This document contains no calculations or measurements, only machine-learned estimates of what each named method would give. Some random noise has been added.

For C at a site normally held by Si in the first coordination shell of an interstitial Zr atom in SiGe, ordered as zinc blende (the real alloy is random), the pair binding energy (energy of the isolated neutral defects minus that of the neutral pair) expected from estimated HSE06 is 0.7 eV.
Estimated HSE06 binding energy (separated minus paired, all defects neutral) for substitutional As on the Si site paired with an extra Sc atom between lattice sites at nearest-neighbour distance in silicon: 0.47 eV.
In the estimated HSE06 description of the first-neighbour pair formed by Na occupying one Ge site and the Ta interstitial in SiGe, the pair binding strength (energy by which the neutral pair lies below its separate neutral constituents) is 2.7 eV.
The table lists the estimated HSE06 binding energy (energy released when two neutral defects form a neutral pair) for the S_Ge substitutional defect next to an interstitial Fe atom in SiGe as 1.8 eV.
We report the estimated HSE06 defect-pair binding energy (all species neutral, positive for attraction) for SiGe containing the In-on-Ge substitution and interstitial Co as nearest neighbours as about 0.74 eV.
Going by estimated HSE06, the interstitial trapping energy for the complex formed when the N interstitial joins a vacancy whose nearest neighbours include two In in Ge (Fd-3m) (remark: all defects neutral) should be 3.50 eV.
